ML estimates for possibly hypothetical materials:

compound & method & remark & electron barrier [eV] \\
\hline
Mo₂GaC(0001) (P6₃/mmc)/KH(100) (Fm3̄m) stack, fit 2 & ML-r2SCAN+rVV10 with HSE06 band edges & this method failed a lab check & 0.6 \\
Ru₅Si₃(110) (Pbam)/LaYO₃(110) (Pnma) stack, fit 3 & ML-r2SCAN+rVV10 with HSE06 band edges & this method failed a lab check & 3.1 \\
WB₂(0001) (P6₃/mmc)/MoO₃(100) (Pnma) stack & ML-r2SCAN+rVV10 with HSE06 band edges & this method failed a lab check & 0.2 \\
MoN(112̄0) (P6₃mc)/SrTiO₃(100) (Pm3̄m) stack & ML-r2SCAN+rVV10 with HSE06 band edges & this method failed a lab check & 0.3 \\
Fe(100) (Im3̄m)/In₄Se₃(100) (Pnnm) stack, fit 2 & ML-r2SCAN+rVV10 with HSE06 band edges & this method failed a lab check & 0.0 \\
NiSb₂(110) (Pnnm)/SnTe(110) (Fm3̄m) stack & ML-r2SCAN+rVV10 with HSE06 band edges & this method failed a lab check & 0.4 \\
Mo₂C(111) (Pbcn)/Lu₂O₃(110) (Ia3̄) stack, fit 3 & ML-r2SCAN+rVV10 with HSE06 band edges & this method failed a lab check & 1.7 \\
I41/amd YSi2(001) on I-42d AgInTe2(001) & ML-r2SCAN+rVV10 with HSE06 band edges & this method failed a lab check & 0.4 \\
Ac(111) (Fm3̄m)/CaO(100) (Fm3̄m) stack & ML-r2SCAN+rVV10 with HSE06 band edges & this method failed a lab check & 0.9 \\
CoSi(110) (P2₁3)/YPtSb(100) (F4̄3m) stack & ML-r2SCAN+rVV10 with HSE06 band edges & this method failed a lab check & 0.7 \\
Pt(111) (Fm3̄m)/Na₃As(101̄1) (P6₃/mmc) stack & ML-r2SCAN+rVV10 with HSE06 band edges & this method failed a lab check & -0.1 \\
FeRh(110) (Pm3̄m)/AlGaN₂(100) (Pmc2₁) [wurtzite (11-20)] stack & ML-r2SCAN+rVV10 with HSE06 band edges & this method failed a lab check & 2.1 \\
Nb(100) (Im3̄m)/CdO(100) (Fm3̄m) stack & ML-r2SCAN+rVV10 with HSE06 band edges & this method failed a lab check & -1.1 \\
Zr₅Ge₃(101̄0) (P6₃/mcm)/CuI(110) (F4̄3m) stack & ML-r2SCAN+rVV10 with HSE06 band edges & this method failed a lab check & 1.1 \\
Fd-3m YIr2(100) on Cm AlGa3N4(010) [wurtzite (11-20)] & ML-r2SCAN+rVV10 with HSE06 band edges & this method failed a lab check & 1.7 \\
NiSb(101̄1) (P6₃/mmc)/HfZrO₄(101) (P1̄) [baddeleyite (-101)] stack & ML-r2SCAN+rVV10 with HSE06 band edges & this method failed a lab check & 1.8 \\